# Predictions of a model fitted to DFT for possibly hypothetical materials (not calculations)

ML-r²SCAN gives AlNi2Zn in P6_3/mmc, No. 194 a wavelength (dip in reflectance) of 425 nm.
ML-r²SCAN gives Sn3Cr10Mn3O2 in Pbcm, No. 57 a wavelength (dip in reflectance) of 485 nm.
ML-r²SCAN predicts that BHf4Zr4 in I4/mmm, No. 139 has a wavelength (dip in reflectance) of 450 nm.
ML-r²SCAN gives GaInMg2La in P-1, No. 2 a wavelength (dip in reflectance) of 501 nm.
ML-r²SCAN predicts that AlW4Ta5 in P-1, No. 2 has a wavelength (dip in reflectance) of 426 nm.
ML-r²SCAN predicts that Tb8PSe4S3 in R-3m, No. 166 has a wavelength (dip in reflectance) of 431 nm.
ML-r²SCAN predicts that Ga2Zn3Sc2 in C2/m, No. 12 has a wavelength (dip in reflectance) of 480 nm.
ML-r²SCAN predicts that CuV3AlY2Si in P4mm, No. 99 has a wavelength (dip in reflectance) of 544 nm.